Surrogate-model predictions for possibly hypothetical materials

[ML-DFT-r2SCAN] Ca₄Ge₃O₁₀ in I4/mmm: stiffness coefficient c13 = 99 GPa
[ML-r2SCAN+rVV10] CuGaSSe in I2₁2₁2₁, (011) face, from the bulk band edges: conduction band minimum below the vacuum level = 4.26 eV